Estimates from a network trained on simulations for materials that may not exist (not first-principles results).

Crystal; Space group; System; Method; Result
triclinic Y2Cu(SO4)2(TeO3)2; P-1; -; ML-r²SCAN+U; hole mass 17.3 m_e
triclinic C14H16Cl2CuS2; P-1; -; ML-r²SCAN+rVV10; hole mass 13.0 m_e
tetragonal Cs2RbVOF5; I4mm; -; ML-r²SCAN+U; hole mass 36 m_e
CrFe2(PO4)2(OH)2; Pmm2; -; ML-r²SCAN+U; hole mass 6.7 m_e
Fr12V3AsO4F20; P21/m; -; ML-r²SCAN+U; hole mass 30.1 m_e
Zn3AlAs3; P63mc; -; ML-r²SCAN+rVV10; hole mass 0.43 m_e
orthorhombic Re4Si8P3Os4Se; Pbcn; -; ML-r2SCAN; hole mass 0.73 m_e
monoclinic Ca3N2; C2/m; -; ML-r2SCAN; hole mass 2.24 m_e
orthorhombic ErYS3; Pnma; -; ML-r²SCAN+rVV10, without spin-orbit coupling, averaged at 300 K, over all directions; mean hole mass 0.72 mₑ
La6PuO12; R-3; -; ML-r2SCAN; hole mass 16.9 m_e
Li2Mo3S4; P-1; -; ML-r2SCAN; hole mass 2.00 m_e
triclinic Si32H28F6N8O4Zn; P-1; -; ML-r²SCAN+rVV10; hole mass 4.3 m_e
orthorhombic CsAsO3; Pbcm; -; ML-r2SCAN; hole mass 11.5 m_e
tetragonal ordered HgGe0.5Si0.5P2; I-4; carriers: holes; ML-HSE06 with spin-orbit coupling where it matters, averaged at 300 K, over all directions; mean hole mass in HSE06 0.36 mₑ
Ge11H18CdO10; P-1; -; ML-r²SCAN+rVV10; hole mass 4.2 m_e
triclinic ordered BaSe1.75Te0.25; P1; -; ML-r²SCAN+rVV10; hole mass 1.56 m_e
monoclinic Ag2Cr3TaS8; C2; -; ML-r2SCAN; hole mass 1.01 m_e
tetragonal Pr2NdHfO3F7; P-4m2; -; ML-r2SCAN; hole mass 2.95 m_e
orthorhombic CsKCdH4; Cmcm; -; ML-r2SCAN; hole mass 1.20 m_e
triclinic Cs2NaSnBi2; P-1; -; ML-r²SCAN+rVV10; hole mass 1.17 m_e
monoclinic Ba4B6O13; C2/m; -; ML-r2SCAN; hole mass 7.3 m_e
monoclinic Cu6OF11; Cm; -; ML-r²SCAN+U; hole mass 8.5 m_e
TlGeF5; C2/m; -; ML-r2SCAN; hole mass 2.78 m_e
orthorhombic LaTi2Bi6F29; Cmcm; -; ML-r2SCAN; hole mass 3.7 m_e